At the ML-r²SCAN level, Rb6Ni11Au2O16 [Pbcn] (remark: without LO-TO splitting) shows a highest optical phonon frequency at Γ of 751 cm-1.
According to an ML model of the study of a defect (r2SCAN+rVV10, against HSE06's band edges), a Te_I center in Li2CuI3 [Cmc21] (remark: further charges may be stable) has a defect formation energy at mid-gap under the most favorable growth conditions of 0.63 eV.
According to ML-HSE, GaBO4 [C2/m] has a predicted VBM–CBM gap of 5.10 eV.
At the ML-r2SCAN with HSE06 band edges level, a Si_Ca center in CaRuSiSe5 [P21] (remark: further charges may be stable) shows an acceptor level (0/1−) above E_v of 1.30 eV.
At the ML-r2SCAN+rVV10 with HSE06 band edges level, monolayer PdSe2 supported on AuAl2 (111) (remark: this method failed a lab check) shows an n-SBH of 0.93 eV.
According to ML-r2SCAN with HSE06 band edges, V2Ga5 on an AlN (10-10) substrate (remark: this method failed a lab check) has an n-SBH of 2.46 eV.
According to ML-r2SCAN with HSE06 band edges, TaRu on a Si (110) substrate (remark: this method failed a lab check) has an n-SBH of 0.56 eV.
According to ML-r2SCAN+rVV10, Bi(0001) on PdCoO2(01−12) (delafossite structure) (remark: this method failed a lab check) has a work of interfacial separation per unit area of 0.84 J/m2.